monoclinic SrLaGa3Te7 (P21, #4) by ML-r2SCAN shifted to the HSE06 gap → direct absorption onset at α = 1 μm⁻¹ 1.8 eV